Surrogate-model predictions for materials that may not exist

ML-r²SCAN+rVV10 gives Ca2LaBiN [P4/mmm] a shear modulus μ of 44.2 GPa.

ML-r²SCAN predicts that the (001) face of Nb<sub>6</sub>MoCr [I4/mmm] has a work function Φ of 3.70 eV.

ML-r²SCAN gives Ba<sub>3</sub>Sr<sub>3</sub>Ga<sub>4</sub> [Amm2] a predicted electronic band gap of 0.00 eV.

ML-r²SCAN gives HfGeO<sub>4</sub> (hafnium germanate) [I4<sub>1</sub>/a] an effective mass of electrons of 0.95 m0.

ML-r²SCAN predicts that the (001) face of K<sub>4</sub>Li<sub>3</sub>Tl<sub>2</sub>Cr<sub>3</sub>F<sub>18</sub> [Immm] has a γ<sub>surf</sub> of 0.36 J/m^2.

ML-G0W0 with spin-orbit coupling gives Ca<sub>3</sub>Cd<sub>2</sub>As<sub>2</sub>S<sub>2</sub> [P-3m1] a predicted electronic band gap of 1.99 eV.

an ML model of a dielectric-dependent hybrid with spin–orbit coupling predicts that β-Al1.5Ga0.5O3/β-Ga2O3 on β-Ga2O3(001) (remark: this method failed a lab check) has a conduction band step from β-Al<sub>1.5</sub>Ga<sub>0.5</sub>O<sub>3</sub> to β-Ga<sub>2</sub>O<sub>3</sub> of -1.27 eV.

ML-r²SCAN with HSE06 band edges gives V on Te's site in CoGeTe [Pbca] (remark: further charges may be stable) an E(+/0) - E<sub>VBM</sub> of 0.24 eV.

ML-r²SCAN+rVV10 predicts that Fm-3m Na2Te(111) on Fm-3m Ag(111) (remark: this method failed a lab check) has an interface separation energy of 0.72 J/m^2.

ML-r²SCAN+rVV10 gives Pd<sub>3</sub>RhTe<sub>8</sub> [C2/m] a shear modulus μ of 25.2 GPa.

ML-r²SCAN+rVV10 predicts that bilayer TcF4 (remark: this method failed a lab check) has a separation work of 0.323 J/m^2.

ML-r²SCAN predicts that La<sub>7</sub>InO<sub>12</sub> [I2<sub>1</sub>2<sub>1</sub>2<sub>1</sub>] (calculated at 300 K) has a lattice thermal conductivity κ<sub>pure</sub> of isotopically pure material of 4.9 W/m·K.

ML-r²SCAN with HSE06 band edges gives a HfSn contact on germanium(100) (remark: this method failed a lab check) a φ<sub>Bn</sub> of 0.48 eV.

ML-HSE06 with spin–orbit coupling predicts that the In<sub>0.5625</sub>Al<sub>0.4375</sub>As<sub>0.125</sub>P<sub>0.875</sub>/indium phosphide interface, coherently strained to (110)-oriented AlAs (remark: this method failed a lab check) has a conduction band step from In<sub>0.5625</sub>Al<sub>0.4375</sub>As<sub>0.125</sub>P<sub>0.875</sub> to InP of -0.32 eV.

ML-r²SCAN+rVV10 predicts that amorphous Si52Mg24B24 oxynitride with 23% N (remark: a learned potential made the glass) has a Young's modulus of 95 GPa.

ML-r²SCAN+rVV10 with HSE06 band edges predicts that I41/amd TiO2(112) on I-4 InPS4(100) has a valence band step from InPS<sub>4</sub> to TiO<sub>2</sub> of -1.45 eV.

ML-r²SCAN gives Sr4ON2 [C2/m] an effective mass of electrons of 0.29 m0.

ML-r²SCAN predicts that Sc<sub>5</sub>Si<sub>3</sub> [P6<sub>3</sub>/mcm] has a bulk modulus B of 93 GPa.

ML-r²SCAN+rVV10 gives AgCu<sub>2</sub>PSe<sub>4</sub> [I-42m] (remark: without LO-TO splitting) an ω<sub>max</sub>(Γ) of 370 cm⁻¹.

an ML model of a dielectric-dependent hybrid with spin–orbit coupling gives KNbO3/SrGeO3 on SrGeO3(001) (remark: this method failed a lab check) a valence band step from SrGeO<sub>3</sub> to KNbO<sub>3</sub> of -0.11 eV.

ML-r²SCAN predicts that largely disordered ScHf deposited on zirconia, with 7 interfacial O atoms per nm² (remark: a learned potential made the glass) has a W<sub>sep</sub> (unrelaxed) of 4.08 J/m^2.

ML-HSE06 with spin–orbit coupling predicts that Cd0.875Mg0.125Te/In0.1875Ga0.8125Sb on GaSb(110) (remark: this method failed a lab check) has a conduction band step from Cd<sub>0.875</sub>Mg<sub>0.125</sub>Te to In<sub>0.1875</sub>Ga<sub>0.8125</sub>Sb of -0.26 eV.

ML-r²SCAN gives Mg<sub>3</sub>CuNi<sub>2</sub>Ge<sub>3</sub> [P4/nmm] a resistivity ρ at 300 K of 13.0 μΩ-cm.

ML-r²SCAN gives La<sub>3</sub>Lu deposited on zirconia (remark: a learned potential made the glass; this method failed a lab check) an effective workfunction Φ<sub>eff</sub> of 3.59 eV.